Predictions of a model fitted to DFT for materials that may not exist (not calculations).

crystal	space group	case	functional	remark	result
C₂N₇Sr₅	P1̄	vacant nitrogen site (VN)	ML-DFT-HSE06	further charges may be stable	(+/0) donor level above the valence band 1.59 eV
AsN₃O₁₈W₄	R3̄c	-	ML-DFT-r2SCAN	-	bulk modulus B_0 71 GPa
70TiO₂-30MgO glass (mol%)	-	-	ML-r2SCAN with HSE06's shift	a learned potential made the glass; this method failed a lab check	predicted optical band gap (Tauc) 4.17 eV
B₂CDyRh₂	Cm	-	ML-DFT-r2SCAN	4f levels left out	predicted band gap 0.00 eV
LaAs	Pnma	neutral As vacancy, As-rich	ML-DFT-r2SCAN	-	formation energy E_f 3.23 eV
Bi₅Ru₃Sr₂	Ibam	-	ML-DFT-r2SCAN	-	ω_p 2.07 eV
Ir3Zr on amorphous Al2O3 with 4.5 O/nm² between them	-	-	ML-DFT-r2SCAN	a learned potential made the glass; this method failed a lab check	effective work function 4.93 eV
78.9SiO₂-15.8MgO-5.3P₂O₅ glass (mol%)	-	-	ML-DFT-r2SCAN	a learned potential made the glass	low-frequency dielectric constant 4.52
38.2In₂O₃-47.3WO₃-14.5Ga₂O₃ glass (mol%)	-	-	ML-r2SCAN+rVV10	a learned potential made the glass	modulus of elasticity 76 GPa
CN₂OSr₂	Ibam	diffusion of interstitial nitrogen, ion charge: 2, path: the easiest	ML-HSE06 on a learned potential's paths	-	migration energy ΔE_m 0.59 eV
72.8HfO₂-18.5BaO-8.7Al₂O₃ glass (mol%)	-	-	ML-r2SCAN+rVV10	a learned potential made the glass	density 7.71 g/cm³
Au₉Si(101̄7) surface	R3̄m	-	ML-DFT-r2SCAN	-	surface energy σ 0.80 J/m2
LaSe₂Y	R3m	-	ML-r2SCAN+rVV10	-	formation energy per atom -2.14 eV atom⁻¹
yttrium thiophosphate	Cmcm	-	ML-DFT-HSE06	-	predicted band gap 2.85 eV
Ga₃Hf₂PtTiY	I4/mmm	-	ML-DFT-r2SCAN	-	bulk resistivity at room temperature 84 uOhm cm
GaSb₀.₄₃₇₅As₀.₅₆₂₅/AlSb₀.₈₁₂₅As₀.₁₈₇₅ heterojunction, pseudomorphic on InAs(110)	-	-	ML-HSE06 + spin-orbit coupling	this method failed a lab check	valence band offset (GaAs₀.₅₆₂₅Sb₀.₄₃₇₅ relative to AlAs₀.₁₈₇₅Sb₀.₈₁₂₅) 0.35 eV